# Approximate values from a learned model for materials that may not exist

With ML-r2SCAN meta-GGA, we obtain for NbNi₂Sb [Fm3̄m] a F_vib including zero-point energy at 600 K of -181 meV atom⁻¹.
With ML-r2SCAN meta-GGA, we obtain for CuHf₄O₂ [Cmcm] a bare intraband plasma frequency ħω_p of 3.26 eV.